Surrogate-model predictions

With estimated HSE06, we obtain for Fe at an interstitial site paired with one O atom in an interstitial position at nearest-neighbour distance in silicon (remark: shallow levels aren't counted) a E(+1/0) − E_VBM of 0.75 eV.

Calculations on a nearest-neighbor pair of a W_Ti substitution and Hf at a Ti site in rutile TiO2 (P42/mnm) with estimated HSE06 (remark: shallow levels aren't counted) yield a transition level above valence band (+1/0) of 3.08 eV.

With surrogate HSE06, we obtain for B on Si's site next to a vacancy of Si in α-quartz SiO2 (remark: shallow levels aren't counted) a position of the -3/-4 level above the VBM of 6.03 eV.

With surrogate HSE06, we obtain for interstitial Cr paired with a N interstitial in tetragonal rutile SnO2 (remark: shallow levels aren't counted) an energy of the +5/+4 transition above the valence band top of 0.38 eV.

Calculations on Ta on Mo's site next to Ti on Mo's site in bulk 2H-MoS2 with ML-predicted HSE06 (remark: shallow levels aren't counted) yield a -2/-3 level relative to the VBM of 1.14 eV.

With ML-predicted HSE06, we obtain for a H_i interstitial beside substitutional Fe on the Si sublattice in β-Si3N4 (remark: shallow levels aren't counted) a ε(-1/-3) − E_V of 4.65 eV.

Calculations on the first-neighbour pair formed by the Al_In substitutional defect and Sc at a site normally held by In in bixbyite In2O3 with estimated HSE06 (remark: shallow levels aren't counted) yield an energy of the +1/0 transition above the valence band top of 0.58 eV.

With ML-predicted HSE06, we obtain for Sb at a site normally held by Zr and the W_Hf substitutional defect side by side in Hf0.5Zr0.5O2 in hafnia's polar orthorhombic form, with Hf and Zr in alternate (001) planes (remark: shallow levels aren't counted) a -2/-3 thermodynamic level (from VBM) of 5.06 eV.

With estimated HSE06, we obtain for an extra O atom between lattice sites next to a single Mn interstitial in polar orthorhombic HfO2 (Pca21) (remark: shallow levels aren't counted) a location of ε(+3/+2) above the valence band edge of 1.69 eV.

Calculations on a K_i interstitial beside As in place of one Ga atom in zinc-blende GaAs (F-43m) with ML-estimated HSE06 (remark: shallow levels aren't counted) yield a E(+3/+2) − E_VBM of 0.08 eV.

Calculations on the Br_O-Si_O pair in β-Ga2O3 with surrogate HSE06 (remark: shallow levels aren't counted) yield a ε(+5/+3) above the valence band maximum of 1.87 eV.

Calculations on an O atom occupying a N site paired with Y at a Si site in orthorhombic Si2N2O with ML-HSE06 (remark: shallow levels aren't counted) yield a 0/-2 level, VBM-referenced of 5.44 eV.

With ML-HSE06, we obtain for P substituting for N paired with a Fe_i interstitial in wurtzite AlN (P63mc) (remark: shallow levels aren't counted) a location of ε(+2/+1) above the valence band edge of 1.58 eV.

Calculations on F on Si's site next to Li on Si's site in SiGe, ordered as zinc blende (the real alloy is random) with ML-HSE06 (remark: shallow levels aren't counted) yield a +1/0 level, VBM-referenced of 0.14 eV.

Calculations on a complex of a Be_i interstitial and a Be_i interstitial in m-ZrO2 with estimated HSE06 (remark: shallow levels aren't counted) yield a +2/0 thermodynamic level (from VBM) of 4.19 eV.

With surrogate HSE06, we obtain for a complex of the I-on-O substitution and Li at a site normally held by Mg at nearest-neighbour separation in MgO (Fm-3m) (remark: shallow levels aren't counted) a ε(+1/0) − E_V of 1.07 eV.